Approximate values from a learned model for real and hypothetical materials

[ML-r²SCAN+U] NaMg29Ni8O40 (P2/c), at 300 K: isotopically pure lattice thermal conductivity = 13.2 W/(m K)
[ML-r²SCAN+rVV10] LiY2CuSe4 (No. 31), evaluated at temperature T = 300 K: isotopically pure lattice thermal conductivity = 2.44 W/(m K)